# Properties predicted by machine learning for materials that may not exist (not calculations)

β-Al1.25In0.25Ga0.5O3/β-Al1.5In0.25Ga0.25O3 interface (substrate: β-Al0.75Ga1.25O3(001)) | an ML model of a dielectric-dependent hybrid+SOC (remark: this method failed a lab check) | ΔEv (β-Al1.25In0.25Ga0.5O3 relative to β-Al1.5In0.25Ga0.25O3): 0.1 eV
β-Al1.5In0.5O3/β-Al1.25Ga0.75O3 on β-Al0.25In0.25Ga1.5O3(−201) | an ML model of a dielectric-dependent hybrid+SOC (remark: this method failed a lab check) | ΔEv (β-Al1.5In0.5O3 relative to β-Al1.25Ga0.75O3): 0.1 eV